# A fitted model's guesses for possibly hypothetical materials

Task: estimate the ML-r2SCAN result for BaRh5 (Cmmm, No. 65).
Answer: ħω_p 4.21 eV

Q: What does ML-r2SCAN give for Cu3Y (P42/mnm, No. 136)?
A: The ħω_p is 3.63 eV.